These calculated values have been blurred a little, so none is exact

crystal; symmetry; system; functional; remark; result
4H-SiC; P63mc; Si on C's site next to interstitial N; approximate HSE06; "Si_C–N_i(0) is lower with its parts further apart; Si_C–N_i can rearrange into a lower defect; N_i can rearrange into a lower defect"; pair binding energy (neutral defects, positive if bound) 0.25 eV
ordered Hf₀.₅Zr₀.₅O₂; Pc, monoclinic; (Sc_Hf–La_Hf) defect complex, atomically ordered alloy; approximate HSE06; the host may rearrange around La_Hf–Sc_Hf(0); transition level ε(0/2−) measured from the VBM 1.42 eV
C; Fd-3m; P on C's site next to Si on C's site; approximate HSE06; -; pair binding energy ((P_C-Si_C)¹⁺ formed from P_C¹⁺ + Si_C⁰, positive if bound) -2.2 eV
B1 magnesium oxide; -; (Vac_Mg–Al_Mg) defect complex; approximate HSE06; -; pair binding energy ((Al_Mg-Vac_Mg)¹⁺ formed from Al_Mg¹⁺ + Vac_Mg⁰, positive if bound) -0.25 eV
monoclinic hafnium oxide; -; interstitial Ag diffusion, q=+1; approximate r2SCAN; -; barrier to long-range migration in three dimensions 2.31 eV
wurtzite zinc oxide; P6₃mc, hexagonal; (Mg_Zn–Cl_O) defect complex; approximate HSE06; -; pair binding energy ((Cl_O-Mg_Zn)¹⁺ formed from Cl_O¹⁺ + Mg_Zn⁰, positive if bound) -0.09 eV
θ-alumina; -; N–vacancy pair moving on the O sublattice, q=+1; approximate r2SCAN; -; migration energy along [0 1 0] 2.46 eV
α-tin monoxide; -; (In_Sn–In_Sn) defect complex; approximate HSE06; -; pair binding energy ((In_Sn-In_Sn)⁰ formed from In_Sn¹⁻ + In_Sn¹⁻ + 2 h⁺, positive if bound) 0.56 eV
anatase titanium dioxide; -; interstitial S diffusion, q=+2; approximate r2SCAN; -; barrier to long-range migration in three dimensions 1.49 eV
cubic yttrium oxide; -; (Vac_Y–Ge_Y) defect complex; approximate HSE06; Ge_Y–v_Y(-4) may not be converged; transition level ε(2−/4−) measured from the VBM 5.17 eV
wurtzite aluminum nitride; -; (Ge_Al–Ca_Al) defect complex; approximate HSE06; -; pair binding energy ((Ca_Al-Ge_Al)²⁻ formed from Ca_Al¹⁻ + Ge_Al¹⁻, positive if bound) -0.09 eV
GaN; P63mc; Co migration by the interstitial mechanism, wurtzite, charge +2, unpaired electrons: 3; approximate r2SCAN; -; ΔEm for migration in the (0 0 1) plane 1.04 eV